{"formula": "hexagonal Pb2Bi3Ti2Ba4N12O3", "sg": "P6_3mc, hexagonal", "xc": "ML-r²SCAN+U", "formation energy from the elements [eV per atom]": -0.98}
{"formula": "NdRu2B2", "sg": "Fddd", "xc": "ML-DFT-r2SCAN", "formation energy from the elements [eV per atom]": -0.58}